# Predictions of a model fitted to DFT for materials that may not exist (not calculations)

Al4ZnP4Se (R3m, No. 160), calculated at 300 K | ML-DFT (r2SCAN) | lattice heat conductivity 22 W/(m K)
C4H12N2O13Sr2 (P-1, No. 2), calculated at 300 K | ML-DFT (r2SCAN) | lattice heat conductivity 1.1 W/(m K)
HgMnBa2S4 (P4/mmm, No. 123), calculated at 300 K | ML-DFT (r2SCAN) | lattice heat conductivity 1.2 W/(m K)
TcF4 (P21/c), at 300 K | ML-r2SCAN+U+rVV10 | lattice heat conductivity 3.3 W/(m K)
BaSiS3 (Pm-3m, No. 221), calculated at 300 K | ML-DFT (r2SCAN) | lattice heat conductivity 3.3 W/(m K)
FeSr2H6 (Fm-3m, No. 225), calculated at 300 K | ML-DFT (r2SCAN) | lattice heat conductivity 17 W/(m K)
MgNi4O5 (C2/m), at 300 K | ML-r2SCAN+U | lattice heat conductivity 25 W/(m K)
Ni6CdHfO9 (Immm, No. 71), calculated at 300 K | ML-r2SCAN+U | lattice heat conductivity 10 W/(m K)
SI2O6 (P21, No. 4), calculated at 300 K | ML-DFT (r2SCAN) | lattice heat conductivity 1.3 W/(m K)
MoTaKO6 (Ima2, No. 46), calculated at 300 K | ML-DFT (r2SCAN) | lattice heat conductivity 1.5 W/(m K)
HgCdO2 (R-3m), at 300 K | ML-DFT (r2SCAN) | lattice heat conductivity 10 W/(m K)
triclinic CaSi2O5, calculated at 300 K | ML-DFT (r2SCAN) | lattice heat conductivity 8 W/(m K)
Ag3Ce3KCs3S15 (P1, No. 1), calculated at 300 K | ML-r2SCAN+rVV10 | lattice heat conductivity 0.6 W/(m K)
ZrP2O6 (P1, No. 1), calculated at 300 K | ML-r2SCAN+rVV10 | lattice heat conductivity 2.7 W/(m K)
Cu3O2F2 (P21/c, No. 14), calculated at 300 K | ML-DFT (r2SCAN) | lattice heat conductivity 4 W/(m K)
InAgSiSe4 (I-4, No. 82), calculated at 300 K | ML-r2SCAN+rVV10 | lattice heat conductivity 1.9 W/(m K)